Properties predicted by machine learning for known or invented materials.

Q: What does ML-r²SCAN give for tetragonal YTi2Al5 (I4/mmm, #139)?
A: The formation energy per atom is -0.43 eV/atom.

Task: estimate the ML-r²SCAN+rVV10 result for tetragonal Ba2ZnAs2(110) (I4/mmm, #139).
Answer: IP 3.35 eV

Task: estimate the ML-r²SCAN+rVV10 result for amorphous Se53S28Si19 (remark: a learned potential made the glass).
Answer: Young's modulus E 10.8 GPa

Task: estimate the ML-r²SCAN result for rhombohedral LuBi7Ge6O24 (R3, #146) (evaluated at temperature T = 300 K).
Answer: lattice thermal conductivity without isotope scattering 1.07 W/(m·K)

Task: estimate the ML-r²SCAN+rVV10 with HSE06 band edges result for monolayer WS2 on a Td-MoTe2 electrode (remark: this method failed a lab check).
Answer: electron injection barrier 0.95 eV

Q: What does ML-r²SCAN give for Tl2ZnTe2 (P21/c)?
A: The ion-clamped dielectric constant (r²SCAN) is 11.4.

Task: estimate the ML-r²SCAN+U+rVV10 result for monoclinic Ni3B2W5O21 (P21/c, #14).
Answer: formation energy per atom -2.05 eV/atom

Task: estimate the ML-r²SCAN+U and HSE06 result for CaTaO(AsO4) (P-1).
Answer: static relative permittivity 18.5

Q: What does ML-r²SCAN give for an isolated Nb solute atom in silver?
A: The E_sol relative to the pure solute element is 1.84 eV.

Q: What does ML-r²SCAN give for the (011) surface of ZnZr5O11 (P212121)?
A: The surface energy σ is 1.29 J m⁻².

Q: What does ML-HSE06 with spin–orbit coupling give for the Al0.125Ga0.875As0.8125P0.1875/InxGa1−xP (x = 0.5625) heterojunction on a (001) GaAs substrate (remark: this method failed a lab check)?
A: The CBO (In0.5625Ga0.4375P − Al0.125Ga0.875As0.8125P0.1875) is -0.07 eV.

Q: What does ML-r²SCAN+rVV10 give for orthorhombic germanium diphosphide (Pbam, #55)?
A: The formation energy per atom is -0.04 eV/atom.

Task: estimate the ML-r²SCAN result for monoclinic MoRhPd3 (Cm, #8).
Answer: plasma frequency 3.61 eV

Q: What does ML-r²SCAN on a learned potential's paths give for V_O migration in cubic Ba6ZrO8 (Fm-3m, #225) (ion charge: -2, path: the easiest)?
A: The migration energy ΔE_m is 1.15 eV.

Q: What does ML-HSE06 give for tetragonal Sc7TiIr2S4 (P-42m, #111)?
A: The predicted bandgap is 0.00 eV.

Task: estimate the ML-r²SCAN result for tetragonal ThNiRhAl2 (P4/nmm, #129).
Answer: predicted bandgap 0.00 eV